Estimates from a network trained on simulations for known or invented materials (not calculations):

According to ML-r²SCAN+rVV10 with HSE06 band edges, the rock-salt NdN(100)/tetragonal Cu2HgGeS4(001) interface (remark: 4f levels left out) has a valence-band edge of NdN above that of Cu2HgGeS4 of 0.3 eV.